Machine-learning estimates, not calculations

{"formula": "Pm-3m Sr3SnO(100) on Fd-3m YRh2(110)", "xc": "surrogate r2SCAN+rVV10", "W_sep [J/m²]": 2.16}
{"formula": "BaB₂Se₆(001) with a MoB(001) overlayer", "xc": "surrogate r2SCAN+rVV10", "remark": "this method failed a lab check: work of separation", "W_sep [J/m²]": 1}
{"formula": "Im-3m Cs(110) on C2/m SrBi2O4(100)", "xc": "surrogate r2SCAN+rVV10", "remark": "this method failed a lab check: work of separation", "W_sep [J/m²]": 0.26}
{"formula": "Ca(111) on In2O3(0001) (corundum structure)", "xc": "surrogate r2SCAN+rVV10", "remark": "this method failed a lab check: a work of adhesion's change between two substrates", "W_sep [J/m²]": 3.03}
{"formula": "Ge(111) with a Ti₂C(111) overlayer", "xc": "surrogate r2SCAN+rVV10", "remark": "this method failed a lab check: work of separation", "W_sep [J/m²]": 3.52}
{"formula": "Pnma ZrPtGe(001) on P63/mmc PtSn(10-11)", "xc": "surrogate r2SCAN+rVV10", "W_sep [J/m²]": 3.08}
{"formula": "Ce(001) on Ta2Si(101) (CuAl2 structure)", "xc": "surrogate r2SCAN+rVV10", "remark": "this method has passed no lab check, and failed one on pairs that react", "W_sep [J/m²]": 3.13}
{"formula": "MgO(100) with a MoC(112̄0) overlayer", "xc": "surrogate r2SCAN+rVV10", "remark": "this method failed a lab check: work of separation", "W_sep [J/m²]": 1.39}
{"formula": "LuNiSb(110) with a HfW₂(110) overlayer", "xc": "surrogate r2SCAN+rVV10", "remark": "this method failed a lab check: work of separation", "W_sep [J/m²]": 3.4}
{"formula": "P63/mmc Ta2GaC(0001) on P63/mmc Sr(0001)", "xc": "surrogate r2SCAN+rVV10", "W_sep [J/m²]": 2.45}
{"formula": "Ca(100) with a Cr₅B₃(101) overlayer", "xc": "surrogate r2SCAN+rVV10", "W_sep [J/m²]": 2.6}
{"formula": "Fm-3m Au(111) on Pm-3n V3Si(100)", "xc": "surrogate r2SCAN+rVV10", "W_sep [J/m²]": 3.15}